Estimated by a model fitted to DFT

a cubic SrTl(111)/tetragonal Mo5Ge3(110) junction was studied in ML-predicted r²SCAN+rVV10, where its work of interfacial separation equals 1.98 J m⁻². Pm-3m VTc(110) on P63/mcm Y5Si3(0001) was studied in ML-predicted r²SCAN+rVV10, where its work of interfacial separation equals 3.34 J m⁻². Within ML-predicted r²SCAN+rVV10, a rhombohedral Ti2O3(0001)/cubic LaN(100) junction (remark: this method failed a lab check: work of separation) is found to have a work of interfacial separation of 2.23 J m⁻². Within ML-predicted r²SCAN+rVV10, a tetragonal PdHg(110)/tetragonal ZnSnAs2(110) junction (remark: this method failed a lab check: work of separation) is found to have a work of interfacial separation of 1.19 J m⁻². an α-Pt2Si(112)/cubic SnF3(111) junction was studied in ML-predicted r²SCAN+rVV10 (remark: this method failed a lab check: work of separation), where its work of interfacial separation equals 0.7 J m⁻². Fm-3m CoSi2(110) on Pnma La2TiO5(001) was studied in ML-predicted r²SCAN+rVV10 (remark: this method failed a lab check: work of separation), where its work of interfacial separation equals 1.9 J m⁻². a rutile IrO2(100)/trigonal Ti3O(0001) junction was studied in ML-predicted r²SCAN+rVV10, where its work of interfacial separation equals 7.06 J m⁻². P63/mmc InGaO3(10-12) on P3121 BiPO4(10-10) was studied in ML-predicted r²SCAN+rVV10, where its work of interfacial separation equals 1.1 J m⁻². a L21 Co2FeAl(111)/cubic ScAl3(100) junction was studied in ML-predicted r²SCAN+rVV10, where its work of interfacial separation equals 4.06 J m⁻². Within ML-predicted r²SCAN+rVV10, a tetragonal FePt(001)/tetragonal ZnGeP2(100) junction (remark: this method failed a lab check: work of separation) is found to have a work of interfacial separation of 2.72 J m⁻². Li(110) on Ta3N5(110) (pseudobrookite structure) was studied in ML-predicted r²SCAN+rVV10 (remark: this method failed its lab check), where its work of separation (WoS) equals 1.67 J m⁻². Within ML-predicted r²SCAN+rVV10, a fcc Au(110)/rhombohedral NaHF2(11-20) junction (remark: this method failed a lab check: work of separation) is found to have a work of interfacial separation of 0.4 J m⁻². R-3m PdCoO2(01-12) on Fm-3m NaBr(100) was studied in ML-predicted r²SCAN+rVV10 (remark: this method failed a lab check: work of separation), where its work of interfacial separation equals 0.52 J m⁻². a cubic CoSi(100)/tetragonal MnO2(100) junction was studied in ML-predicted r²SCAN+rVV10 (remark: this method failed a lab check: work of separation), where its work of interfacial separation equals 2.03 J m⁻². Within ML-predicted r²SCAN+rVV10, I4/mcm Ta5Si3(110) on I4/mmm Hf3Te2(001) is found to have a work of interfacial separation of 1.5 J m⁻². a hexagonal Ho(10-11)/rock-salt GdSb(100) junction was studied in ML-predicted r²SCAN+rVV10, where its work of interfacial separation equals 2.12 J m⁻². a Mn5Si3-type Y5Si3(10-10)/hexagonal Ti(0001) junction was studied in ML-predicted r²SCAN+rVV10, where its work of interfacial separation equals 3.26 J m⁻². Within ML-predicted r²SCAN+rVV10, a rhombohedral NdAlO3(11-20)/cubic Cu3TaS4(110) junction is found to have a work of interfacial separation of 1.13 J m⁻². a hexagonal Zr5Ge3(0001)/orthorhombic Ag2BaSnS4(100) junction was studied in ML-predicted r²SCAN+rVV10 (remark: this method failed a lab check: work of separation), where its work of interfacial separation equals 2.34 J m⁻². Within ML-predicted r²SCAN+rVV10, a cubic Si(110)/tetragonal CuBSe2(101) junction is found to have a work of interfacial separation of 1.78 J m⁻². a B2 HoRh(110)/cubic MgAl2O4(110) junction was studied in ML-predicted r²SCAN+rVV10 (remark: this method failed a lab check: work of separation), where its work of interfacial separation equals 1.89 J m⁻². an orthorhombic Ag3Sn(100)/trigonal TiS2(0001) junction was studied in ML-predicted r²SCAN+rVV10 (remark: this method failed a lab check: work of separation), where its work of interfacial separation equals 0.79 J m⁻². Within ML-predicted r²SCAN+rVV10, a cubic CuBr(110)/monoclinic Cu2SiSe3(010) junction is found to have a work of interfacial separation of 0.63 J m⁻². Within ML-predicted r²SCAN+rVV10, an orthorhombic AlGaN2(100) [wurtzite (11-20)]/orthorhombic perovskite NaMgF3(010) junction is found to have a work of interfacial separation of 2.03 J m⁻².